Estimated by a model fitted to DFT

I4/mcm Mo5Si3(100) on Fm-3m BaS(100) / ML-r2SCAN+rVV10 (remark: this method failed a lab check: work of separation) / work of separation 1.53 J/m²